1. PdAl4Mg7 [No. 2]: ML-r²SCAN heat of formation -0.1 eV per atom
2. Sr3MgPa4O14 [No. 2]: ML-r²SCAN high-frequency dielectric constant 4.2
3. ZnS (zinc sulfide) [No. 216], sulfur-on-zinc antisite (S_Zn): ML-DD-RSH-CAM (remark: further charges may be stable) (0/-1) CTL above the VBM 2.5 eV
4. Pm-3m LaB6(111) on I-42d CuGaSe2(103): ML-r²SCAN+rVV10 (remark: this method failed a lab check) ideal work of separation 0.9 J m⁻²
5. Bi (0001)/BaF2 (111) (fluorite structure): ML-r²SCAN+rVV10 (remark: this method failed a lab check) ideal work of separation 0.2 J m⁻²
6. TlBr (110) (Pm-3m)/La2Si2O7 (011) (P2_1/c): ML-r²SCAN+rVV10 with HSE06 band edges valence band offset E_v(TlBr) − E_v(La2Si2O7) 1.2 eV
7. CrLiPt2 [No. 63]: ML-r²SCAN elastic shear modulus 63 GPa
8. C22H27CoO6Ti [P1]: ML-r²SCAN and r²SCAN+rVV10 high-frequency dielectric constant 2.9